Li2FeN2 [No. 72]
functional: ML-r²SCAN
plasma frequency: 1.06 eV

Sc6MgZn [R-3]
functional: ML-r²SCAN
plasma frequency: 1.83 eV

Ti2IrC [R-3m]
functional: ML-r²SCAN
plasma frequency: 4.96 eV

Y4AgO7 [No. 12]
functional: ML-r²SCAN
plasma frequency: 2.24 eV

ZrGeGa [No. 187]
functional: ML-r2SCAN, from the Fermi surface
mean plasma frequency: 5.33 eV

ZrSc2Ti4VN9 [No. 44]
functional: ML-r²SCAN
plasma frequency: 2.91 eV

Sr3Zn4CuSb4 [No. 46]
functional: ML-r²SCAN
plasma frequency: 2.47 eV

IrPd5Pt4 [No. 12]
functional: ML-r²SCAN
plasma frequency: 5.19 eV

Ti10NbVGa6 [No. 164]
functional: ML-r²SCAN
plasma frequency: 1.67 eV

BaNi2As2 [P4/nmm]
functional: ML-r²SCAN
plasma frequency: 3.88 eV

Y5MnGa2 [No. 55]
functional: ML-r²SCAN
plasma frequency: 1.71 eV

EuIr2Ge2 [No. 139]
functional: ML-r²SCAN
plasma frequency: 3.43 eV

Li3Pd [No. 225]
functional: ML-r²SCAN
plasma frequency: 6.03 eV

Mo2Rh5Ge2 [No. 107]
functional: ML-r²SCAN
plasma frequency: 3.69 eV

Cu5Si5Sn5Pt4Au5 [No. 99]
functional: ML-r²SCAN
plasma frequency: 4.70 eV

SrAu4Al4 [No. 87]
functional: ML-r²SCAN
plasma frequency: 3.14 eV